Output of a DFT surrogate for known or invented materials.

GaAs/In0.5Al0.5P on InAs(001) | ML-HSE06 + SOC (remark: this method failed a lab check) | barrier height for holes going from GaAs to In0.5Al0.5P 0.66 eV
interface of CdSe1−xTex (x = 0.8125) with InxAl1−xAs (x = 0.5), (001) orientation, at the in-plane lattice constant of CdTe | ML-HSE06 + SOC (remark: this method failed a lab check) | barrier height for holes going from CdSe0.1875Te0.8125 to In0.5Al0.5As -0.31 eV
interface of InxAl1−xP (x = 0.9375) with InxAl1−xAs (x = 0.625), (001) orientation, at the in-plane lattice constant of GaSb | ML-HSE06 + SOC (remark: this method failed a lab check) | barrier height for holes going from In0.9375Al0.0625P to In0.625Al0.375As -0.17 eV
ZnTe/In0.8125Ga0.1875P0.75Sb0.25 on InAs(001) | ML-HSE06 + SOC (remark: this method failed a lab check) | barrier height for holes going from ZnTe to In0.8125Ga0.1875P0.75Sb0.25 -0.19 eV
GaSb/Hg0.5625Cd0.4375S0.5625Se0.4375 on InP(001) | ML-HSE06 + SOC (remark: this method failed a lab check) | barrier height for holes going from GaSb to Hg0.5625Cd0.4375S0.5625Se0.4375 1.31 eV
interface of Zn0.375Cd0.625S0.1875Se0.8125 with In0.8125Al0.1875As0.25P0.75, (110) orientation, at the in-plane lattice constant of InP | ML-HSE06 + SOC (remark: this method failed a lab check) | barrier height for holes going from Zn0.375Cd0.625S0.1875Se0.8125 to In0.8125Al0.1875As0.25P0.75 -0.54 eV
In0.875Ga0.125As/In0.5Al0.25Ga0.25As0.9375Sb0.0625 on InP(001) | ML-HSE06 + SOC (remark: this method failed a lab check) | barrier height for holes going from In0.875Ga0.125As to In0.5Al0.25Ga0.25As0.9375Sb0.0625 0.15 eV
In0.8125Ga0.1875As0.875Sb0.125/In0.8125Ga0.1875As0.4375Sb0.5625 on GaSb(001) | ML-HSE06 + SOC (remark: this method failed a lab check) | barrier height for holes going from In0.8125Ga0.1875As0.875Sb0.125 to In0.8125Ga0.1875As0.4375Sb0.5625 -0.34 eV
In0.875Ga0.125As/In0.8125Ga0.1875As0.6875P0.3125 on InP(001) | ML-HSE06 + SOC (remark: this method failed a lab check) | barrier height for holes going from In0.875Ga0.125As to In0.8125Ga0.1875As0.6875P0.3125 0.19 eV
Al0.125Ga0.875Sb/AlN on InP(001) | ML-HSE06 + SOC (remark: this method failed a lab check) | barrier height for holes going from Al0.125Ga0.875Sb to AlN 2.19 eV
In0.375Ga0.625As/In0.9375Al0.0625P on In0.3125Ga0.6875As(001) | ML-HSE06 + SOC (remark: this method failed a lab check) | barrier height for holes going from In0.375Ga0.625As to In0.9375Al0.0625P 0.47 eV
Al0.1875Ga0.8125As0.5625P0.4375/InAs on AlP(001) | ML-HSE06 + SOC (remark: this method failed a lab check) | barrier height for holes going from Al0.1875Ga0.8125As0.5625P0.4375 to InAs -0.73 eV
Ge/Si0.78125Ge0.21875 on InP(001) | ML-HSE06 + SOC (remark: this method failed a lab check) | barrier height for holes going from Ge to Si0.78125Ge0.21875 0.42 eV
interface of InP with GaAs1−xSbx (x = 0.875), (001) orientation, at the in-plane lattice constant of InP | ML-HSE06 + SOC (remark: this method failed a lab check) | barrier height for holes going from InP to GaAs0.125Sb0.875 -1.16 eV
GaN/In0.1875Al0.8125N on AlN(0001) | ML-HSE06 + SOC (remark: this method failed a lab check) | barrier height for holes going from GaN to In0.1875Al0.8125N 0.31 eV
interface of InAs1−xPx (x = 0.625) with InxAl1−xAs (x = 0.8125), (001) orientation, at the in-plane lattice constant of GaAs | ML-HSE06 + SOC (remark: this method failed a lab check) | barrier height for holes going from InAs0.375P0.625 to In0.8125Al0.1875As -0.20 eV
interface of GaAs1−xSbx (x = 0.1875) with Al0.25Ga0.75As0.8125P0.1875, (001) orientation, at the in-plane lattice constant of Al0.5Ga0.5P | ML-HSE06 + SOC (remark: this method failed a lab check) | barrier height for holes going from GaAs0.8125Sb0.1875 to Al0.25Ga0.75As0.8125P0.1875 0.60 eV
AlSb/In0.125Al0.125Ga0.75Sb on InAs(001) | ML-HSE06 + SOC (remark: this method failed a lab check) | barrier height for holes going from AlSb to In0.125Al0.125Ga0.75Sb -0.44 eV
interface of InxAl1−xAs (x = 0.6875) with In0.4375Al0.3125Ga0.25P, (001) orientation, at the in-plane lattice constant of InP | ML-HSE06 + SOC (remark: this method failed a lab check) | barrier height for holes going from In0.6875Al0.3125As to In0.4375Al0.3125Ga0.25P 0.29 eV
interface of In0.5625Al0.1875Ga0.25As with GaAs1−xPx (x = 0.25), (001) orientation, at the in-plane lattice constant of In0.5Al0.5As | ML-HSE06 + SOC (remark: this method failed a lab check) | barrier height for holes going from In0.5625Al0.1875Ga0.25As to GaAs0.75P0.25 -0.21 eV
Al0.625Ga0.375N/ZnO on Al0.8125Ga0.1875N(0001) | ML-HSE06 + SOC (remark: this method failed a lab check) | barrier height for holes going from Al0.625Ga0.375N to ZnO -0.63 eV
interface of InxGa1−xAs (x = 0.3125) with AlxGa1−xAs (x = 0.625), (001) orientation, at the in-plane lattice constant of In0.25Al0.75As | ML-HSE06 + SOC (remark: this method failed a lab check) | barrier height for holes going from In0.3125Ga0.6875As to Al0.625Ga0.375As 0.31 eV
interface of InxGa1−xSb (x = 0.3125) with InxAl1−xAs (x = 0.625), (110) orientation, at the in-plane lattice constant of InAs | ML-HSE06 + SOC (remark: this method failed a lab check) | barrier height for holes going from In0.3125Ga0.6875Sb to In0.625Al0.375As 0.88 eV
In0.1875Al0.8125As0.125Sb0.875/In0.4375Ga0.5625As0.375Sb0.625 on InAs0.0625P0.9375(110) | ML-HSE06 + SOC (remark: this method failed a lab check) | barrier height for holes going from In0.1875Al0.8125As0.125Sb0.875 to In0.4375Ga0.5625As0.375Sb0.625 -0.19 eV